Surrogate-model predictions

crystal	symmetry	system	method	remark	result
wurtzite GaN	P63mc	substitutional Re on the Ga site as a nearest neighbour of one H atom in an interstitial position	estimated HSE06	shallow levels aren't counted	+4/+3 level relative to the VBM 0.09 eV
monoclinic ZrO2	P21/c	C occupying one O site directly beside an extra Fe atom between lattice sites	estimated HSE06	shallow levels aren't counted	ε(+2/0) referenced to the valence band edge 2.69 eV
fluorite CeO2	-	complex of aluminum replacing a cerium atom and a cobalt atom at an interstitial site	ML-HSE06	shallow levels aren't counted	thermodynamic +4/+3 level above the valence band 0.57 eV
monoclinic HfO2	-	niobium atom occupying a hafnium site paired with a tantalum atom occupying a hafnium site	surrogate HSE06	shallow levels aren't counted	energy of the +2/+1 transition above the valence band top 3.55 eV
zinc-blende ZnS	-	Ti_Zn substitution paired with an extra, interstitial Cr atom	ML-predicted HSE06	shallow levels aren't counted	transition level above valence band (+1/0) 2.21 eV
HfZrO4	Pc	one Si atom in place of a host Zr atom and substitutional Zn on the Hf site on neighbouring sites, an ordered alloy	surrogate HSE06	shallow levels aren't counted	ε(-1/-2) referenced to the valence band edge 1.38 eV
3C-SiC	F-43m	S_C-S_C pair	surrogate HSE06	shallow levels aren't counted	thermodynamic +4/+3 level above the valence band 1.68 eV
bixbyite In2O3	-	Ag on In's site next to Zn on In's site	estimated HSE06	shallow levels aren't counted	thermodynamic charge transition level (0/-1) from the valence band 1.2 eV
diamond-cubic Ge	-	Zn_Ge-V_Ge pair	ML-predicted HSE06	shallow levels aren't counted	transition level above valence band (0/-1) 0.06 eV
β-Si3N4	-	nearest-neighbour configuration of Be occupying one Si site and O on the N sublattice	ML-HSE06	shallow levels aren't counted	transition level above valence band (-1/-3) 5.64 eV
monoclinic Ga2O3	-	Li interstitial paired with the Mo_Ga substitutional defect at nearest-neighbour distance	estimated HSE06	shallow levels aren't counted	transition level above valence band (+3/+2) 1.7 eV
anatase TiO2	-	nearest-neighbour pair of one Sc atom in place of a host Ti atom and Nb occupying one Ti site	ML-HSE06	shallow levels aren't counted	ε(+2/+1) referenced to the valence band edge 0.67 eV